ML-r2SCAN+rVV10 gives a neutral V(Te) center in ordered BeTe0.25Se0.75 (I-42m) (μ_Te at the Te-rich limit) a formation enthalpy of 4.63 eV.
ML-r2SCAN meta-GGA predicts that the Ge2W (110) surface (Fddd) has a specific surface energy of 1.41 J/m².
ML-HSE06+SOC predicts that In0.6875Al0.0625Ga0.25As/GaSb on GaSb(001) (remark: this method failed a lab check) has a valence-band offset (first layer minus the second layer) of -0.48 eV.
ML-GGA-PBEsol predicts that Co6Ga2Gd3 (Im-3m) has an electron-phonon resistivity at 300 K of 100 μΩ cm.
ML-r2SCAN meta-GGA gives In4Cr2TcO12 (R3m) a predicted energy band gap of 0.47 eV.
ML-r2SCAN+D4 predicts that GaS (R-3m) has an isotopically pure average lattice thermal conductivity at room temperature (r2SCAN, BTE) of 24.4 W/m-K.
ML-RPBE gives the GeH2La2 (112) surface (I4/mmm) a ΔE_H (RPBE) of -0.41 eV.
an ML model of a learned potential gives amorphous As57Al37La6 oxynitride with 15% N a dens. of 3.85 g/cc.
ML-r2SCAN meta-GGA predicts that CaSnFe2O8 (P-1) has an average electron effective mass of 3.6 m_0.
ML-r2SCAN+rVV10 with HSE06 band edges gives a Ga(Sb) center in As6Ga9Ge3P2Sb (R-3) (under the most favorable growth conditions for the defect) (remark: further charges may be stable) a formation energy with the Fermi level at midgap of 0.42 eV.
ML-r2SCAN meta-GGA gives As2O6Sr (P6_3/mcm) a hole effective mass of 4.3 m_0.
ML-r2SCAN+rVV10 with HSE06 band edges predicts that Ni(001) on NaCl(110) (rock salt structure) has an electron injection barrier of 2.27 eV.